Learned estimates of DFT results for materials that may not exist (not simulated directly)

Calculations on Ag2In3Rh9 (space group Immm) with ML-DFT (r2SCAN) yield a heat of formation of -0.09 eV per atom.
With ML-r2SCAN+U, we obtain for CoCu2Si3P2O14 (space group P21/m) a heat of formation of -2.31 eV per atom.
Calculations on Pt9Co6Th10 (space group P2_1/c, no. 14) with ML-DFT (r2SCAN) yield a heat of formation of -0.85 eV per atom.
With ML-DFT (r2SCAN), we obtain for Zn3AgNi2 (space group P-62m, no. 189) a heat of formation of -0.10 eV per atom.